Machine-learning estimates for known or invented materials (not calculations):

[ML-r²SCAN] GaSb(001)/HfSi interface: specific interface energy γi = 1.2 J/m2
[ML-r²SCAN] CdS(000-1)/Ta2C interface: specific interface energy γi = 0.1 J/m2
[ML-r²SCAN] Ga2AsSb(110)/IrTe2 interface: specific interface energy γi = 0.4 J/m2
[ML-r²SCAN] AlSb(110)/CuS2 interface: specific interface energy γi = -0.6 J/m2
[ML-r²SCAN] Ti3SiC2 on InGaAs2(110): specific interface energy γi = -0.7 J/m2
[ML-r²SCAN] H-terminated diamond(110)/Mg interface: specific interface energy γi = -0.2 J/m2
[ML-r²SCAN] V3Si on InAlAs2(110): specific interface energy γi = 1.1 J/m2
[ML-r²SCAN] 3C-SiC(001)/YAu interface: specific interface energy γi = 1.6 J/m2